Neural-network predictions for known or invented materials.

compound & symmetry & system & method & remark & result \\
\hline
monoclinic Bi$_{3}$(Se$_{2}$O$_{5}$)(SeO$_{3}$)$_{3}$F & #4 & As substitutional on Se & an ML model of the study of a defect (r²SCAN, against HSE06's band edges, with one trapped carrier's self-interaction removed) & further charges may be stable & formation energy of the defect with the Fermi level at mid-gap, under growth conditions that favour it 0.67 eV \\
orthorhombic Ga$_{2}$ZrO$_{4}$ & #74 & neutral O vacancy, at the O-rich extreme & ML-r²SCAN+U & - & E$_{f}$ 4.69 eV \\
rhombohedral CaSnF$_{6}$ & #148 & F vacancy & ML-HSE06 hybrid DFT & further charges may be stable & (−1/0) thermodynamic transition level above the valence band edge 6.17 eV \\
Ba2Fe4GaAl3 & P-4m2 & - & ML-r2SCAN meta-GGA & - & free-carrier plasma frequency 1.89 eV \\
Ca3In2Sb4 & C2/c & - & ML-HSE06 hybrid DFT & - & predicted band gap 0.70 eV \\
orthorhombic CsSnAs & #62 & - & ML-r2SCAN meta-GGA & - & ΔH$_{f}$ -0.47 eV per atom \\
TiCo6Ge6 & P6/mmm & (20-21) surface & ML-r2SCAN meta-GGA & - & surface energy γ 1.65 J m⁻² \\
HfF4 & P21/c & Sc on Hf's site & ML-HSE06 hybrid DFT & further charges may be stable & (−1/0) thermodynamic transition level above the valence band edge 1.40 eV \\
monoclinic Ca$_{2}$CuF$_{8}$ & #12 & - & ML-HSE06 hybrid DFT & - & predicted band gap 1.77 eV \\
Ba3Na3Ce2VSe3 & C2/m & - & ML-HSE06 hybrid DFT & - & predicted band gap 0.00 eV \\
tetragonal ThLi$_{2}$Ge$_{2}$ & #139 & - & ML-r2SCAN meta-GGA & without LO-TO splitting & ω$_{max}$(Γ) 402 cm-1 \\
interface of In$_{0.3125}$Ga$_{0.6875}$As$_{0.125}$Sb$_{0.875}$ with In$_{0.4375}$Al$_{0.5625}$As$_{0.9375}$Sb$_{0.0625}$ grown on In$_{0.82}$Al$_{0.18}$As(001) & - & - & ML-HSE06 + spin-orbit coupling & this method failed a lab check & conduction band offset E$_{c}$(In$_{0.4375}$Al$_{0.5625}$As$_{0.9375}$Sb$_{0.0625}$) − E$_{c}$(In$_{0.3125}$Ga$_{0.6875}$As$_{0.125}$Sb$_{0.875}$) -0.05 eV \\